Estimates only: a machine-learned model predicted what each named method would give, and no value below is a calculation or measurement. Some random noise has been added.

If you need the binding energy (energy released when two neutral defects form a neutral pair) for a defect pair in Y2O3 (Ia-3) with the N_O substitutional defect next to Sb at a site normally held by O, ML-estimated HSE06 gives 1.4 eV.
Question: For a pair of adjacent defects in zinc-blende GaP comprising the W_Ga substitutional defect and the As_P substitutional defect, what is the binding energy (energy released when two neutral defects form a neutral pair) in ML-estimated HSE06? Answer: -0.01 eV.
The ML-estimated HSE06 data give the pairing energy (isolated neutral defects minus neutral pair, positive if bound) for the nearest-neighbour configuration of one vanadium atom in place of a host W atom and the Cu interstitial in bulk 2H-WSe2 as 1.2 eV.
The ML-estimated HSE06 result for the pair binding energy of C occupying one As site as a nearest neighbour of C on the As sublattice in zinc-blende BAs (remark: all defects neutral) is about 0.5 eV.
For Ga at a site normally held by Mo and the In-on-Mo substitution side by side in monolayer MoSe2, the binding energy (separated minus paired, all defects neutral) expected from ML-estimated HSE06 is about 0.9 eV.
Applied to a pair of adjacent defects in hafnon, HfSiO4 comprising one Bi atom in place of a host O atom and the Fe_Hf substitutional defect, ML-estimated HSE06 gives the binding energy (cost of moving the two defects far apart, all species neutral) as 6.4 eV.
For the nearest-neighbour pair of Te occupying one O site and Na on the Si sublattice in α-quartz SiO2 (remark: all defects neutral), the defect-pair binding energy at the ML-estimated HSE06 level of theory is 7.0 eV.
The ML-estimated HSE06 value of the pair dissociation energy (energy needed to split the neutral pair into isolated neutral defects) for the Ru_i defect paired with Sb occupying one B site at nearest-neighbour distance in zinc-blende BAs is 0.06 eV.
We consider a single Cu interstitial as a nearest neighbour of an extra W atom between lattice sites in Si2N2O (remark: all defects neutral), for which the ML-estimated HSE06 binding energy is about 1.3 eV.
